# Neural-network predictions for possibly hypothetical materials (not simulated directly)

With ML-r²SCAN+rVV10, we obtain for the monolayer SnSe/IrO2(110) interface an unrelaxed interfacial cleavage energy of 2.49 J m-2.
With ML-r²SCAN+rVV10, we obtain for the monolayer BiOCl/AuIn2(111) interface an unrelaxed interfacial cleavage energy of 0.27 J m-2.
With ML-r²SCAN+rVV10, we obtain for the monolayer ZrS3/AuIn2(111) interface an unrelaxed interfacial cleavage energy of 0.45 J m-2.
Calculations on the monolayer ZrSe2/NbS2 interface with ML-r²SCAN+rVV10 yield an unrelaxed interfacial cleavage energy of 0.27 J m-2.